# A fitted model's guesses for real and hypothetical materials

crystal & space group & system & method & remark & result \\
\hline
P63/mmc InSe(0001) on P42/mnm TiO2(100) & - & - & ML-r2SCAN+rVV10 & this method failed a lab check & ideal work of separation (W_sep) 0.21 J m⁻² \\
Ac(TaO3)(OH)2 & P21 & - & ML-r2SCAN+rVV10 & - & effective mass (holes) 3.7 m0 \\
Lu4Hf3In2C3O6 & C222 & - & ML-r2SCAN+rVV10 & - & predicted VBM–CBM gap 0.00 eV \\
Yb4YSn3 & I4/mcm & - & ML-r2SCAN & - & K0 48.1 GPa \\
HfAuAl & P63/mmc & (10-12) face & ML-PBEsol & - & work function 4.19 eV \\
amorphous Ge13S55Se32 & - & - & ML-r2SCAN+rVV10 & a learned potential made the glass & energy of formation -0.02 eV per atom \\
Mg0.125Cd0.125Zn0.75O/In0.0625Al0.6875Ga0.25N heterojunction (substrate: GaN(0001)) & - & - & ML-HSE06 + spin-orbit coupling & this method failed a lab check & conduction band offset (In0.0625Al0.6875Ga0.25N relative to Mg0.125Cd0.125Zn0.75O) 1.14 eV \\
C2Hf3O8 & C2/m & La on C's site, in the growth that favours it most & ML-r2SCAN with HSE06 band edges & further charges may be stable & defect formation energy at mid-gap 3.58 eV \\
NaYGeS3O & I-4 & - & ML-r2SCAN and r2SCAN+rVV10 & - & static relative permittivity 12.4 \\
InP & Pnnm & C on P's site, in the growth that favours it most & ML-r2SCAN+rVV10 with HSE06 band edges & further charges may be stable & defect formation energy at mid-gap 2.42 eV \\
Ti3Br4 & Fd-3m & - & ML-r2SCAN & - & K0 20.3 GPa \\
amorphous Si0.96Al0.04O1.05N0.62 & - & - & ML-r2SCAN & a learned potential made the glass & ΔEf -2.12 eV per atom \\